Machine-learning estimates for materials that may not exist (not first-principles results)

According to ML-r2SCAN with HSE06's shift, non-crystalline Sc0.73Al0.27O0.719N0.521 (remark: a learned potential made the glass; this method failed a lab check) has a predicted band gap energy by the Tauc method of 3.65 eV.

At the ML-r2SCAN with HSE06's shift level, non-crystalline Y0.95Ti0.05O0.844N0.454 (remark: a learned potential made the glass; this method failed a lab check) shows a predicted band gap energy by the Tauc method of 3.19 eV.

According to ML-r2SCAN with HSE06's shift, non-crystalline Ge65Se35 (remark: a learned potential made the glass; this method failed a lab check) has a predicted band gap energy by the Tauc method of 0.54 eV.

At the ML-r2SCAN with HSE06's shift level, amorphous Hf91Sn9 oxide (remark: a learned potential made the glass; this method failed a lab check) shows a predicted band gap energy by the Tauc method of 4.96 eV.

At the ML-r2SCAN with HSE06's shift level, non-crystalline 66.4Ta2O5–23HfO2–10.6La2O3 (mol%) (remark: a learned potential made the glass; this method failed a lab check) shows a predicted band gap energy by the Tauc method of 4.77 eV.

According to ML-r2SCAN with HSE06's shift, amorphous Sb6Te84Si10 (remark: a learned potential made the glass; this method failed a lab check) has a predicted band gap energy by the Tauc method of 0.61 eV.

At the ML-r2SCAN with HSE06's shift level, amorphous Y61Zr28Au11 oxide (remark: a learned potential made the glass; this method failed a lab check) shows a predicted band gap energy by the Tauc method of 4.28 eV.

At the ML-r2SCAN with HSE06's shift level, non-crystalline Si0.91Ge0.09O0.563N0.958 (remark: a learned potential made the glass; this method failed a lab check) shows a predicted band gap energy by the Tauc method of 4.52 eV.

According to ML-r2SCAN with HSE06's shift, amorphous Ta52La48 oxide (remark: a learned potential made the glass; this method failed a lab check) has a predicted band gap energy by the Tauc method of 5.07 eV.

According to ML-r2SCAN with HSE06's shift, non-crystalline Si0.97La0.03O1.098N0.591 (remark: a learned potential made the glass; this method failed a lab check) has a predicted band gap energy by the Tauc method of 5.31 eV.

According to ML-r2SCAN with HSE06's shift, amorphous Mg54N46 oxide (remark: a learned potential made the glass; this method failed a lab check) has a predicted band gap energy by the Tauc method of 4.52 eV.

At the ML-r2SCAN with HSE06's shift level, non-crystalline Zr0.5Hf0.26Al0.24O1.367N0.342 (remark: a learned potential made the glass; this method failed a lab check) shows a predicted band gap energy by the Tauc method of 3.84 eV.

At the ML-r2SCAN with HSE06's shift level, a-As25Ga75 (remark: a learned potential made the glass; this method failed a lab check) shows a predicted band gap energy by the Tauc method of 0.91 eV.

At the ML-r2SCAN with HSE06's shift level, non-crystalline Si0.66Mg0.34O0.586N0.716 (remark: a learned potential made the glass; this method failed a lab check) shows a predicted band gap energy by the Tauc method of 4.90 eV.

At the ML-r2SCAN with HSE06's shift level, non-crystalline 42.2B2O3–43.8SiO2–14.1Y2O3 (mol%) (remark: a learned potential made the glass; this method failed a lab check) shows a predicted band gap energy by the Tauc method of 6.84 eV.

At the ML-r2SCAN with HSE06's shift level, non-crystalline As36Ge14Se29Bi21 (remark: a learned potential made the glass; this method failed a lab check) shows a predicted band gap energy by the Tauc method of 0.90 eV.

At the ML-r2SCAN with HSE06's shift level, non-crystalline Ga35Ge25Te40 (remark: a learned potential made the glass; this method failed a lab check) shows a predicted band gap energy by the Tauc method of 0.74 eV.

At the ML-r2SCAN with HSE06's shift level, amorphous B oxynitride with 16% N (remark: a learned potential made the glass; this method failed a lab check) shows a predicted band gap energy by the Tauc method of 6.03 eV.

At the ML-r2SCAN with HSE06's shift level, amorphous Si59Co31Ta10 oxynitride with 33% N (remark: a learned potential made the glass; this method failed a lab check) shows a predicted band gap energy by the Tauc method of 3.89 eV.

At the ML-r2SCAN with HSE06's shift level, non-crystalline Ge14Te44Se42 (remark: a learned potential made the glass; this method failed a lab check) shows a predicted band gap energy by the Tauc method of 0.92 eV.

At the ML-r2SCAN with HSE06's shift level, non-crystalline 42.9Ta2O5–44.3SiO2–12.9TeO2 (mol%) (remark: a learned potential made the glass; this method failed a lab check) shows a predicted band gap energy by the Tauc method of 4.69 eV.

At the ML-r2SCAN with HSE06's shift level, amorphous Bi61Mo39 oxide (remark: a learned potential made the glass; this method failed a lab check) shows a predicted band gap energy by the Tauc method of 3.58 eV.

At the ML-r2SCAN with HSE06's shift level, amorphous N58Sn35Ti7 oxide (remark: a learned potential made the glass; this method failed a lab check) shows a predicted band gap energy by the Tauc method of 3.89 eV.

At the ML-r2SCAN with HSE06's shift level, amorphous Ti51Ca28B21 oxide (remark: a learned potential made the glass; this method failed a lab check) shows a predicted band gap energy by the Tauc method of 4.34 eV.